Surrogate-model predictions

CuAu-type InGaAs2, complex formed by Ni in an interstitial position and a Cl atom occupying an As lattice site (Ni(i)–Cl(As)), an ordered alloy / surrogate HSE06 (remark: shallow levels aren't counted) / E(1+/2+) - E_VBM: 0.48 eV
diamond-cubic Ge, diffusion of interstitial Mn, net charge 0 / ML-predicted r2SCAN / migration barrier: 0.33 eV
zinc-blende GaP, complex formed by a Sc atom occupying a Ga lattice site and a Cd atom occupying a Ga lattice site (Sc(Ga)–Cd(Ga)) / ML-predicted HSE06 / binding energy Eb (energy cost of separating the pair) for EF at the VBM: 0.03 eV
C (space group #227), complex formed by Co in an interstitial position and a substitutional P dopant (Co(i)–P(C)) / estimated HSE06 / binding energy Eb (energy cost of separating the pair) for neutral pair from neutral constituents: 1.89 eV
fcc Ir, diffusion of interstitial B / estimated r2SCAN / migration barrier: 1.35 eV
diamond cubic Si, complex formed by Ni in an interstitial position and Cu in an interstitial position (Ni(i)–Cu(i)) / ML-estimated HSE06 / binding energy Eb (energy cost of separating the pair) for EF at midgap: 0.12 eV
sinoite (Si2N2O), complex formed by a Sn atom occupying a Si lattice site and a C atom occupying a N lattice site (Sn(Si)–C(N)) / estimated HSE06 / binding energy Eb (energy cost of separating the pair) for C(N)[0] + Sn(Si)[0] → (C(N)–Sn(Si))[0]: 0.11 eV
InGaZnO4 (space group #10), complex formed by a Re atom occupying a Zn lattice site and a N atom occupying an O lattice site (Re(Zn)–N(O)), an ordered alloy / estimated HSE06 / binding energy Eb (energy cost of separating the pair) for neutral pair from neutral constituents: 1.85 eV
baddeleyite-type HfO2, complex formed by a Sr atom occupying a Hf lattice site and a P atom occupying a Hf lattice site (Sr(Hf)–P(Hf)) / ML-HSE06 / binding energy Eb (energy cost of separating the pair) for P(Hf)[1+] + Sr(Hf)[0] → (P(Hf)–Sr(Hf))[1+]: 1.4 eV
HfZrO4 (space group Pc), F on O's site next to interstitial C, an ordered alloy / ML-HSE06 (remark: shallow levels aren't counted) / E(3-/1-) - E_VBM: 5.15 eV
β-Ga2O3, Ga-vacancy-assisted migration of Ga-site Cd, net charge -4 / ML-predicted HSE06 / migration barrier: 2.04 eV
WSe2 (space group P63/mmc), Br migration by the interstitial mechanism, bulk 2H, charge +1 / surrogate r2SCAN / migration barrier: 0.79 eV